Output of a DFT surrogate for known or invented materials.

ML-r2SCAN+rVV10 gives amorphous Ba15S47Te29Se9 (remark: a learned potential made the glass) a mass density of 4.40 g/cm³.